Surrogate-model predictions

[estimated HSE06] crystalline InGaZnO4, with Ga and Zn ordered in rows, extra Cr atom between lattice sites paired with P substituting for In at nearest-neighbour distance: binding energy of the +5 complex = -0.87 eV
[ML-HSE06] monoclinic HfO2 (P21/c), first-neighbour pair formed by Al occupying one Hf site and the Se-on-O substitution: energy released by the reaction Al_Hf(-1) + Se_O(0) → Al_Hf–Se_O(-1) = 1.36 eV
[ML-predicted HSE06] alpha-Al2O3 (R-3c), Sr at a site normally held by Al with a vacancy on the O sublattice as its nearest neighbour: binding energy (positive if they attract) (Fermi level at the valence band's top) = 1.35 eV
[ML-HSE06] wurtzite GaN, first-neighbour pair formed by Li at a site normally held by Ga and Sn substituting for Ga: binding energy (positive if they attract) (Li_Ga(-1) + Sn_Ga(+1) → Li_Ga–Sn_Ga(0)) = 0.63 eV